Rough figures, taken from calculations and perturbed at random.

For an interstitial Co atom neighboring a Ge substitutional in Si (silicon) (remark: at or just beyond a band edge in HSE06), approximate HSE06 gives the (+/0) CTL above the VBM as 1.0 eV.
Property: (2+/0) CTL above the VBM; system: a native O interstitial neighboring Zr substituting for Hf in monoclinic hafnia (P2₁/c); approximate PBE0 value: about 1.50 eV.
If you need the (-/2-) CTL above the VBM for an O vacancy defect neighboring N substituting for O in m-zirconium dioxide (remark: at or just beyond a band edge in HSE06), approximate PBE0 gives about 5.5 eV.
The approximate r2SCAN result for the (+/0) CTL above the VBM of Mg substituting for Ga neighboring Ca substituting for Ga in beta-gallium(III) oxide (C2/m) (remark: the host may rearrange around Ca_Ga–Mg_Ga(+1)) is -0.53 eV.
Modelling C substituting for N neighboring Be substituting for B in c-boron nitride with approximate HSE06, one finds that the acceptor ionization energy (0/-) is 1.08 eV.
Applied to a Sn substitutional neighboring a B substitutional in cubic C (carbon) (Fd3̄m), approximate HSE06 gives the (+/0) CTL above the VBM as about 1.39 eV.
The approximate r2SCAN result for the (-/2-) CTL above the VBM of Sr substituting for Zr neighboring Cl substituting for O in baddeleyite (zirconium dioxide) is 4.86 eV.
Result for an Al vacancy defect neighboring Cl substituting for O in alpha-aluminum oxide (R3̄c) (remark: Cl_O–v_Al can rearrange into a lower defect), approximate HSE06 level, acceptor ionization energy (0/-): about 1.72 eV.
